Neural-network predictions for materials that may not exist (not first-principles results).

formula	method	remark	hole barrier from the first layer into the second [eV]
Al₀.₀₆₂₅Ga₀.₉₃₇₅P₀.₃₇₅Sb₀.₆₂₅/In₀.₅Ga₀.₅As₀.₅₆₂₅P₀.₄₃₇₅ interface (substrate: InP(110))	ML-HSE06 + spin-orbit coupling	this method failed a lab check	0.5